Calculated results with some random noise added

crystal, symmetry, case, method, remark, result
wurtzite GaN, -, nearest-neighbour pair of substitutional As on the N site and a single In atom replacing Ga, approximate HSE06, -, depth of the +1/0 level below the CBM 2.91 eV
CaF2, Fm-3m, La on Ca's site, approximate HSE06, -, E_C − ε(+1/0) 1.16 eV
theta-Al2O3, -, N on O's site next to interstitial H, approximate HSE06, -, CBM-referenced depth of ε(0/-2) 0.65 eV
rhombohedral LaAlO3, -, Ca_La substitutional defect and a single H interstitial side by side, approximate HSE06, -, +1/0 level below the conduction band minimum 5.33 eV
anatase TiO2, -, Mg on the Ti sublattice in the first coordination shell of the Y_Ti substitutional defect, approximate HSE06, -, -1/-3 level below the conduction band minimum 2.95 eV
bulk hexagonal BN, -, nearest-neighbour configuration of an empty N lattice site and B on the N sublattice, approximate HSE06, -, charge transition level (+1/0) below the conduction band minimum 3.7 eV
wurtzite BeO, -, fluorine in place of one oxygen atom, approximate HSE06, -, CBM-referenced depth of ε(+1/-1) 2.2 eV
4H-SiC, -, F substituting for C adjacent to vanadium substituting for Si, approximate HSE06, -, (0/-) defect level below the bottom of the conduction band 0.58 eV
rutile SnO2, -, substitutional Mg on the Sn sublattice, approximate HSE06, -, 0/-1 transition level relative to the CBM (downward) 1.81 eV
zircon-type HfSiO4, -, nearest-neighbor pair of interstitial hydrogen and fluorine replacing an oxygen atom, approximate HSE06, the host may rearrange around F_O–H_i(-2); some electrons of F_O–H_i(-4) may be the host's own, transition level below conduction band (-2/-4) 0.07 eV
bulk 2H-WSe2, -, complex of Nb in place of one W atom and a missing W atom, approximate HSE06, -, charge transition level (-2/-3) below the conduction band minimum 0.03 eV
diamond cubic Si, Fd-3m, one In atom in place of a host Si atom immediately neighbouring the In-on-Si substitution, approximate HSE06, -, distance of the 0/-1 level below the conduction band 0.1 eV
orthorhombic Si2N2O, -, "O at a N site next to an extra, interstitial H atom", approximate HSE06, O_N–H_i(+2) is lower with its parts further apart, +2/0 level below the conduction band minimum 4.75 eV